Machine-learning estimates, not calculations

{"compound": "baddeleyite-type hafnia", "system": "K_Hf–Nb_Hf center", "method": "surrogate HSE06", "E_b (isolated defects minus complex) for neutral pair from neutral constituents [eV]": 3.24}